Surrogate-model predictions

1. film of strontium yttrium oxide (100) (Pnma) on potassium hexachlorostannate (111) (Fm3̄m): ML-estimated r2SCAN+rVV10 work of separation 0.41 J/m²
2. film of lanthanum fluoride selenide (0001) (P6₃/mmc) on CuRhO₂(101̄4) (R3̄m): ML-estimated r2SCAN+rVV10 work of separation 1.18 J/m²
3. P63/mmc Os(0001) on Pbcn V2C(111): ML-estimated r2SCAN+rVV10 work of separation 5.22 J/m²
4. film of nickel monoaluminide (110) (Pm3̄m) on Nb₆C₅(111̄) (C2/m): ML-estimated r2SCAN+rVV10 work of separation 2.93 J/m²
5. film of barium tritelluride (101) (P4̄2₁m) on lanthanum lutetium oxide (111) (Pnma): ML-estimated r2SCAN+rVV10 work of separation 0.83 J/m²
6. film of tantalum monoboride (010) (Cmcm) on nickel germanide (101) (Pnma): ML-estimated r2SCAN+rVV10 work of separation 4.33 J/m²
7. film of Cu₂SiSe₃(010) (Cc) on gallium(III) selenide (010) (Cc): ML-estimated r2SCAN+rVV10 work of separation 1.07 J/m²
8. P-6m2 NbN(10-10) on I4/m Nb4N5(100): ML-estimated r2SCAN+rVV10 work of separation 1.82 J/m²
9. R-3 NaBiO3(0001) on Immm RbO(011): ML-estimated r2SCAN+rVV10 work of separation 0.81 J/m²
10. film of Cr₃C(001) (Pnma) on Ti₆O(101̄0) (P3̄1c): ML-estimated r2SCAN+rVV10 work of separation 5.4 J/m²
11. film of PrHg(110) (Pm3̄m) on RbHoO₂(101̄4) (R3̄m): ML-estimated r2SCAN+rVV10 (remark: this method failed a lab check: work of separation) work of separation 1.15 J/m²
12. film of SrNbO₃(010) (Pnma) on PdGa(100) (P2₁3): ML-estimated r2SCAN+rVV10 work of separation 1.94 J/m²
13. film of nickel monoaluminide (111) (Pm3̄m) on rhenium(0001) (P6₃/mmc): ML-estimated r2SCAN+rVV10 work of separation 4.22 J/m²
14. P-3m1 ZrS2(0001) on Fm-3m PbSe(100): ML-estimated r2SCAN+rVV10 work of separation 0.37 J/m²
15. film of zirconium monotelluride (112̄0) (P6̄m2) on NdZn(100) (Pm3̄m): ML-estimated r2SCAN+rVV10 work of separation 1.93 J/m²
16. film of niobium nitride (100) (Fm3̄m) on bismuth oxychloride (001) (P4/nmm): ML-estimated r2SCAN+rVV10 (remark: this method failed a lab check: work of separation) work of separation 0.61 J/m²
17. Fd-3m LuRh2(100) on Pm-3m SrMnO3(100): ML-estimated r2SCAN+rVV10 (remark: this method failed a lab check: work of separation) work of separation 3.73 J/m²
18. film of sodium(100) (Im3̄m) on RbHoSe₂(101̄1) (R3̄m): ML-estimated r2SCAN+rVV10 (remark: this method failed a lab check: work of separation) work of separation 0.51 J/m²
19. film of dicobalt silicide (100) (Pnma) on Pd₂₀Te₇(112̄0) (R3̄): ML-estimated r2SCAN+rVV10 work of separation 3.16 J/m²
20. film of YZn(110) (Pm3̄m) on yttrium orthovanadate (110) (I4₁/amd): ML-estimated r2SCAN+rVV10 (remark: this method failed a lab check: work of separation) work of separation 1.5 J/m²
21. film of platinum(111) (Fm3̄m) on LaRh₂(111) (Fd3̄m): ML-estimated r2SCAN+rVV10 work of separation 3.77 J/m²
22. film of yttrium(0001) on α-MoB-structured tungsten monoboride (112): ML-estimated r2SCAN+rVV10 (remark: this method has passed no lab check, and failed one on pairs that react) work of separation 3.69 J/m²
23. film of iron(110) on α-MoB-structured tungsten monoboride (110): ML-estimated r2SCAN+rVV10 (remark: this method has passed no lab check, and failed one on pairs that react) work of separation 4.28 J/m²
24. film of niobium(110) (Im3̄m) on Si₂CN₄(100) (Aea2): ML-estimated r2SCAN+rVV10 (remark: this method failed a lab check: work of separation) work of separation 2.49 J/m²
25. film of CuAu(001) (P4/mmm) on V₃Sn(100) (Pm3̄n): ML-estimated r2SCAN+rVV10 work of separation 3.8 J/m²
26. film of beryllium(101̄0) (P6₃/mmc) on holmium monosulfide (100) (Fm3̄m): ML-estimated r2SCAN+rVV10 work of separation 1.59 J/m²
27. film of RbSmO₂(0001) (R3̄m) on bismuth oxytelluride (101) (I4/mmm): ML-estimated r2SCAN+rVV10 work of separation 0.37 J/m²
28. film of titanium disilicide (111) (Fddd) on HfIr₃(100) (Pm3̄m): ML-estimated r2SCAN+rVV10 work of separation 5.46 J/m²
29. film of Ti₃O(0001) (P3̄1c) on YZn(110) (Pm3̄m): ML-estimated r2SCAN+rVV10 work of separation 3.15 J/m²
30. film of lead(001) on Si-ended caesium chloride-structured ruthenium monosilicide (111): ML-estimated r2SCAN+rVV10 (remark: this method has passed no lab check, and failed one on pairs that react) work of separation 1.36 J/m²
31. film of TaNi₂(112) (I4/mmm) on platinum(111) (Fm3̄m): ML-estimated r2SCAN+rVV10 work of separation 5.5 J/m²
32. film of lithium(100) (Im3̄m) on trivanadium silicide (100) (Pm3̄n): ML-estimated r2SCAN+rVV10 work of separation 2.1 J/m²